Task: estimate the ML-r²SCAN+rVV10 result for PtSbCl in R3̄m, No. 166.
Answer: formation energy per atom -0.64 eV/atom